Estimates for ideal, clean interfaces

ML-estimated r2SCAN+rVV10 predicts that R-3m RbHoO2(10-11) on F-43m ZnSe(110) has a work of separation of 0.76 J m-2.
ML-estimated r2SCAN+rVV10 predicts that BaNbO₃(110) [Pm3̄m] on top of CuAu(001) [P4/mmm] has a work of separation of 1.62 J m-2.
ML-estimated r2SCAN+rVV10 predicts that Pm-3m ScAl3(100) on R-3m PtCoO2(0001) has a work of separation of 6.49 J m-2.
ML-estimated r2SCAN+rVV10 gives zirconium ditelluride (0001) [P3̄m1] on top of dimolybdenum carbide (101) [Pbcn] a work of separation of 1.73 J m-2.
ML-estimated r2SCAN+rVV10 predicts that Pbcm TlF(100) on C2/m HgCdO2(11-1) has a work of separation of 0.44 J m-2.
ML-estimated r2SCAN+rVV10 gives molybdenum ditelluride (0001) [P6₃/mmc] on top of thorium silicate (100) [I4₁/amd] a work of separation of 0.38 J m-2.
ML-estimated r2SCAN+rVV10 gives iridium(111) on Ta-terminated tantalum nitride (101̄1) (tungsten carbide structure) (remark: this method has passed no lab check, and failed one on pairs that react) a work of separation of 5.17 J m-2.
ML-estimated r2SCAN+rVV10 predicts that ditungsten carbide (010) [Pbcn] on top of cobalt monosilicide (111) [P2₁3] has a work of separation of 4.66 J m-2.